ML estimates for real and hypothetical materials.

ML-DFT (r2SCAN) run on Ag2VNbO6 in P4/mmm, #123 finished: electron density of states mass = 1.61 m_e
ML-r²SCAN+rVV10 run on Sr2SnSe3 in P-3m1, #164 finished: cohesive energy with spin-orbit coupling = 4.19 eV/atom
ML-DFT (r2SCAN) run on Ta2Bi in P4/nmm, #129 finished: volume = 22.9 Å³ per atom
ML-r²SCAN+rVV10 run on La20GaAs10PS8 in I-4m2, #119 finished: absorption of a small sphere in water (700 to 1350 nm) = 17.4 μm²/μm³
ML-r²SCAN+rVV10 shifted to the HSE06 gap run on InAsSe in Pm, #6 finished: direct absorption at 589 nm = 5.0 per μm
ML-r²SCAN+rVV10 shifted to the HSE06 gap run on Cs2Tl2US4 in C2/m, #12 finished: onset of direct absorption at 10 per μm = 3.68 eV
ML-r²SCAN+U shifted to the HSE06 gap run on K2PdH2F8 in P21/c finished: onset of direct absorption at 1 per μm = 4.60 eV
ML-DFT (r2SCAN) run on Y9Sc3Mn6V2Ir4 in Cmc2_1, #36 finished: interband ε2 (1.5 eV) = 24.6
ML-DFT (r2SCAN) run on Y2Ta3Mn3CrRh in P-4m2, #115 finished: universal anisotropy index = 0.214
ML-r²SCAN+rVV10 run on Ba3TlSe4Br in I4/mcm, #140 finished: distance to the next conduction band = 0.19 eV
ML-r²SCAN+rVV10 run on amorphous 54.4ZnO-18.3Ga2O3-27.2PbO (mol%) (remark: a learned potential made the glass) finished: mean coordination of the cations = 4.28
ML-r²SCAN+D4 run on FrTl3Al8Sb4Te8 in P1, #1 finished: density = 5.26 g/cm³